A fitted model's guesses for possibly hypothetical materials (not calculations)

We ran ML-DFT-r2SCAN on FeGa$_{27}$In$_{3}$Sc$_{6}$ (P3m1) and found that its least unscreened plasma energy over polarisations is 2.91 eV. When Sc$_{4}$Y$_{5}$Zn (P$\bar{3}$) is calculated with ML-DFT-r2SCAN, the least unscreened plasma energy over polarisations is 1.20 eV.